Estimated by a model fitted to DFT

anatase TiO2, nearest-neighbor pair of an extra, interstitial hydrogen atom and barium substituting for titanium by ML-estimated HSE06 (remark: shallow levels aren't counted) => position of the +1/-1 level above the VBM 1.53 eV
β-Ga2O3, complex of molybdenum at a gallium site and substitutional tin on the gallium sublattice by surrogate HSE06 => energy released by the reaction Mo_Ga(+3) + Sn_Ga(+1) → Mo_Ga–Sn_Ga(+4) -1.07 eV
rhombohedral LaAlO3 (R-3c), W at a site normally held by Al paired with a single Nb atom replacing Al at nearest-neighbour distance by ML-estimated HSE06 => binding energy for E_F pinned at the conduction band's bottom 0.58 eV
zinc-blende GaAs, 1NN complex of an interstitial K atom with an interstitial K atom by ML-predicted HSE06 => charge-neutral pair binding energy -0.18 eV
rutile GeO2, Si_Ge-Li_i pair by ML-HSE06 => neutral binding energy 0.08 eV
α-Al2O3, Be on the Al sublattice and I occupying one O site side by side by ML-estimated HSE06 => binding energy of the +2 complex 2.63 eV
α-GaN, vanadium interstitial next to the Cr interstitial by ML-estimated hybrid DFT (HSE06) => binding energy (positive if they attract) (Fermi level at mid-gap) 0 eV
rutile SnO2 (P42/mnm), first-neighbour pair formed by H at an interstitial site and a single N interstitial by surrogate HSE06 (remark: shallow levels aren't counted) => (+2/0) level measured from the valence band maximum 1.39 eV
Si (Fd-3m), vacancy-mediated As diffusion, diamond-cubic, on Si's site, paired with a vacancy of Si, charge -2 by ML-predicted r2SCAN => rate-limiting migration barrier 1.34 eV
crystalline InGaZnO4, with Ga and Zn ordered in rows, Fe on Ga's site next to W on In's site by estimated HSE06 => energy gain upon Fe_Ga(0) + W_In(+1) → Fe_Ga–W_In(+1) 0.48 eV
HfZrO4 (Pc), Sr atom occupying a Zr site beside Si at a Hf site, an ordered alloy by ML-HSE06 (remark: shallow levels aren't counted) => ε(0/-2) referenced to the valence band edge 1.59 eV
TaN, Zr_N–V_N complex, WC-type by ML-estimated r2SCAN => migration barrier 5.05 eV
polar orthorhombic HfO2, In(i)(+3) by ML-estimated r2SCAN => long-range migration barrier 2.15 eV
sinoite (Si2N2O), 1NN complex of the F_O substitutional defect with substitutional Ba on the Si site by estimated HSE06 => fixed-charge binding energy for Ba_Si(+1) + F_O(+1) → Ba_Si–F_O(+2) 1.23 eV
bixbyite Y2O3, Ti_Y-V_Y complex by ML-estimated HSE06 (remark: shallow levels aren't counted) => energy of the +1/-2 transition above the valence band top 1.65 eV
SnO, Ge(i) in the 0 charge state, tetragonal by ML-estimated HSE06 => long-range migration barrier 0.8 eV